Surrogate-model predictions

rhombohedral BiAlO3(11-20) covered by tetragonal Nb5Te4(110) | ML-r²SCAN+rVV10 (remark: this method failed a lab check: work of separation) | work of separation 1.02 J/m²